Neural-network predictions for known or invented materials:

When Mg2GaO2(BO3) (space group Pbam) is calculated with ML-r2SCAN+U, the hole mass is 4.1 m_e.

We ran ML-r2SCAN with HSE06's shift on non-crystalline 64.2HfO2·30.5SiO2·5.3Al2O3 (remark: a learned potential made the glass; this method failed a lab check) and found that its predicted Tauc gap is 5.79 eV.

When Sr2MnAlO6 (space group Fm-3m) is calculated with ML-r2SCAN+U, the predicted band gap is 0.00 eV.

We ran ML-DFT-r2SCAN on the (110) surface of GaScPd2 (space group P4/mmm) and found that its surface energy is 1.23 J/m².

We ran ML-DFT-r2SCAN on Ba2NiIrZn6 (space group R-3m) and found that its plasma frequency is 2.94 eV.

When GdBe2AlGaBiO8 (space group Pnma) is calculated with ML-r2SCAN+rVV10, the static dielectric constant is 20.1.

When Fr2KH3 (space group Immm) is calculated with ML-r2SCAN+rVV10, the mean lattice thermal conductivity with one isotope of each element at 300 K by the Boltzmann equation in r2SCAN is 1.33 W/(m K).

We ran ML-r2SCAN with HSE06 band edges on a vacant bismuth site (Vac_Bi) in BiSeO4 (space group C2) (remark: further charges may be stable) and found that its transition level above valence band (+1/0) is 1.34 eV.